Estimates from a network trained on simulations for possibly hypothetical materials:

Compound  Space group  Theory  Formation energy from the elements [eV atom⁻¹]
triclinic Fe6Mo2F3  P-1  ML-r2SCAN  -0.63
C11H14O8  P21  ML-r2SCAN+rVV10  -0.51
LiPr(SO4)2  P-1  ML-r2SCAN  -2.23
monoclinic Zn3Cu3(AsO4)4  P21/c  ML-r2SCAN+U  -1.38